## monoclinic ZnSbO$_2$Cl (P2$_1$/m)
ML-r2SCAN+rVV10 results
predicted minimum direct band gap: 3.53 eV

## monoclinic Be$_2$Si$_3$PN$_7$ (Pm)
ML-r2SCAN+rVV10 results
predicted minimum direct band gap: 5.02 eV

## ScZnAsO (P3m1)
ML-HSE results
predicted minimum direct band gap: 1.92 eV

## monoclinic CoTiSbO$_6$ (Pc)
ML-r2SCAN+rVV10 results
predicted minimum direct band gap: 1.07 eV

## rhombohedral Ag$_2$HgZrTe$_3$S (R3)
ML-GW (G0W0 from HSE06) results
predicted minimum direct band gap: 1.87 eV

## cubic Ag$_3$TaSe$_4$ (P$\bar{4}$3m)
ML-r2SCANh results
predicted minimum direct band gap: 2.95 eV

## triclinic Mn$_6$Ba$_{17}$O$_{32}$ (P$\bar{1}$)
ML-r2SCAN+U results
predicted minimum direct band gap: 1.29 eV

## CsYS2 (P63/mmc)
ML-HSE results
predicted minimum direct band gap: 3.71 eV

## orthorhombic NaSbClF$_3$ (Pbca)
ML-r²SCAN results
predicted minimum direct band gap: 5.03 eV

## monoclinic SrTa(PO$_4$)$_2$ (C2/m)
ML-r²SCAN results
predicted minimum direct band gap: 0.94 eV

## cubic Cs$_2$KPuF$_6$ (Fm$\bar{3}$m)
ML-HSE results
predicted minimum direct band gap: 3.38 eV

## Dy3ScInGa3O12 (P63/mmc)
ML-r²SCAN results
remark: 4f levels left out
predicted minimum direct band gap: 3.37 eV